{"formula": "SrRh2Se4", "sg": "Pmmn", "case": "at 300 K", "xc": "ML-r²SCAN", "isotopically pure lattice thermal conductivity [W/(m K)]": 3.8}